Approximate values: calculated results with some random noise added.

Approximate r2SCAN+rVV10 with HSE06 band edges | Hf (10-10)/Se (10-10) (remark: this method failed a lab check: a barrier's change between two metals on one substrate) | hole barrier | 0.18 eV
For PtSe2 on WTe2 (remark: this method failed a lab check: barrier for holes), approximate r2SCAN+rVV10 with HSE06 band edges gives the hole barrier from the lower sheet into the upper as about 1.3 eV.
For the interface of Al0.25Ga0.75N on GaN(0001), the approximate HSE06 valence band offset (Al0.25Ga0.75N less GaN) is -0.21 eV.
With approximate HSE06 (VASP, unrelaxed, datasets: semicore, k points: 2), the segregation energy from the bulk for As for Si in the film (site 1, with 1 Ti and 3 Si as neighbours) at a contact of amorphous Ti0.50Si0.50 on Si, sample 4 is -0.8 eV.
With exchange and correlation described by approximate HSE06, the partition energy (inside In0.5Al0.5As less inside In0.5Ga0.5As) for In0.5Al0.5As on (001) In0.5Ga0.5As with C substitution for As at the interface (sheet concentration of 1.44×10¹⁴ atoms/cm²) is -0.18 eV.
The approximate HSE06 number for the partition energy (inside Si0.5Ge0.5 less inside Si) of the Si0.5Ge0.5/Si(111) heterojunction with Cu incorporated interstitially at the interface (sheet concentration of 1.95×10¹⁴ atoms/cm²) (remark: another sort of site lies lower; the alloy is an ordered stand-in) is about 0.31 eV.
For reference, the approximate r2SCAN+rVV10 with HSE06 band edges electron barrier from the lower sheet into the upper for MoSTe on Mo0.25W0.75Se2 is about 0.58 eV.
Based on approximate r2SCAN, the partition energy (inside In0.5Al0.5P less inside In0.5Ga0.5P) for an interfacial Sc impurity occupying the Al, Ga or In site in the In0.5Al0.5P-on-In0.5Ga0.5P(001) heterostructure (sheet concentration of 1.55×10¹⁴ atoms/cm²) is estimated at about 0.01 eV.
When WB on top of Ga2AsP (001) (remark: this method failed its lab check) is treated with approximate r2SCAN with HSE06 band edges, the electron barrier is 0.6 eV.
Based on approximate r2SCAN with HSE06 band edges, the electron barrier for ScRh on β-Ga2O3(001) (remark: this method failed its lab check) is estimated at about -0.5 eV.
With exchange and correlation described by approximate r2SCAN+rVV10 with HSE06 band edges, the conduction offset (film less substrate) for InSiTe3 (0001) deposited on InN (0001)A is about 0.77 eV.
